Estimated by a model fitted to DFT

| Compound | Symmetry | System | Functional | Result |
|---|---|---|---|---|
| monoclinic ZrO2 | - | Be interstitial directly beside an interstitial Co atom | surrogate HSE06 | reaction energy gain for Be_i(-2) + Co_i(-1) → Be_i–Co_i(-3) 0.43 eV |
| h-BN | P63/mmc | Ga on B's site next to interstitial Be | ML-estimated HSE06 | binding energy with the Fermi level at the valence band's top 0.71 eV |
| silicon | - | Pt occupying one Si site adjacent to the Ge_Si substitutional defect | ML-predicted HSE06 | binding energy of the +2 complex 0.01 eV |
| diamond | - | arsenic replacing a carbon atom next to selenium substituting for carbon | surrogate HSE06 | binding energy for As_C(0) + Se_C(0) + e⁻ → As_C–Se_C(-1) 2.27 eV |